ML-r²SCAN with HSE06's shift predicts that amorphous yttrium-arsenic-phosphorus-tellurium (22 at.% Y, 31 at.% As, 8 at.% P and 39 at.% Te) (remark: a learned potential made the glass; this method failed a lab check) has a predicted Tauc gap of 1.10 eV.
ML-r²SCAN with HSE06's shift predicts that amorphous Al89Y11 oxynitride with 42% N (remark: a learned potential made the glass; this method failed a lab check) has a predicted Tauc gap of 4.34 eV.
ML-r²SCAN with HSE06's shift predicts that amorphous Al41Zr23La24Hf12 oxide (remark: a learned potential made the glass; this method failed a lab check) has a predicted Tauc gap of 5.53 eV.
ML-r²SCAN with HSE06's shift gives amorphous silver-tantalum-antimony-sulfur (26 at.% Ag, 18 at.% Ta, 9 at.% Sb and 47 at.% S) (remark: a learned potential made the glass; this method failed a lab check) a predicted Tauc gap of 1.64 eV.
ML-r²SCAN with HSE06's shift predicts that amorphous Si56Nb27Zr17 oxide (remark: a learned potential made the glass; this method failed a lab check) has a predicted Tauc gap of 4.73 eV.
ML-r²SCAN with HSE06's shift predicts that a-Si18.3B10.5Al10.1O47.6N13.4 (remark: a learned potential made the glass; this method failed a lab check) has a predicted Tauc gap of 5.77 eV.
ML-r²SCAN with HSE06's shift gives a-B15.4Ge14.4P5.3O65 (remark: a learned potential made the glass; this method failed a lab check) a predicted Tauc gap of 5.74 eV.
ML-r²SCAN with HSE06's shift gives amorphous germanium-antimony-selenium (4 at.% Ge, 10 at.% Sb and 86 at.% Se) (remark: a learned potential made the glass; this method failed a lab check) a predicted Tauc gap of 1.37 eV.
ML-r²SCAN with HSE06's shift gives a-Hf23.3Ge8.1B2.4O66.3 (remark: a learned potential made the glass; this method failed a lab check) a predicted Tauc gap of 5.35 eV.
ML-r²SCAN with HSE06's shift gives amorphous Ge45Sb16Te39 (remark: a learned potential made the glass; this method failed a lab check) a predicted Tauc gap of 0.33 eV.
ML-r²SCAN with HSE06's shift gives a-Ta14.6La13Hf4.3Al1.3O66.7 (remark: a learned potential made the glass; this method failed a lab check) a predicted Tauc gap of 5.07 eV.
ML-r²SCAN with HSE06's shift gives amorphous Ge21Sn15Se44S20 (remark: a learned potential made the glass; this method failed a lab check) a predicted Tauc gap of 1.42 eV.